Formula & Space group & Theory & Remark & Highest phonon wavenumber at q = 0 (without LO–TO splitting) [cm^-1] \\
\hline
PtZn3 & Pm-3m & ML-r2SCAN meta-GGA & without LO-TO splitting & 206 \\
BiNaS2 & I41/amd & ML-r2SCAN meta-GGA & without LO-TO splitting & 217 \\
Zn(H2PO4)2·2H2O & P21/c & ML-r2SCAN+rVV10 & without LO-TO splitting & 3430 \\
Pd3Mn2 & I4/mmm & ML-r2SCAN meta-GGA & without LO-TO splitting & 231 \\
Nd3LaS6 & P21/m & ML-r2SCAN meta-GGA & without LO-TO splitting & 324 \\
YMgScSe4 & Imma & ML-r2SCAN meta-GGA & without LO-TO splitting & 287 \\
W2AgErO8 & C2/m & ML-HSE06 hybrid DFT & without LO-TO splitting & 956 \\
RuHf2S3O18 & P-1 & ML-r2SCAN meta-GGA & without LO-TO splitting & 1275 \\
GaSiAs3 & Pnma & ML-r2SCAN meta-GGA & without LO-TO splitting & 423 \\
YKSe2 & R-3m & ML-r2SCAN+rVV10 & without LO-TO splitting & 205 \\
Sr5GeTe6 & C2/m & ML-r2SCAN+rVV10 & without LO-TO splitting & 148 \\
PbSb2S4 & R-3m & ML-r2SCAN+rVV10 & without LO-TO splitting & 279 \\
ZnUO4 & R-3m & ML-r2SCAN meta-GGA & without LO-TO splitting & 720 \\
Ga2MgSr5Sb6 & C2/m & ML-r2SCAN+rVV10 & without LO-TO splitting & 240 \\
Nb3AgO8 & Ibam & ML-r2SCAN meta-GGA & without LO-TO splitting & 864 \\
WCd14Zn7Be7SeS29 & Cm & ML-r2SCAN meta-GGA & without LO-TO splitting & 546 \\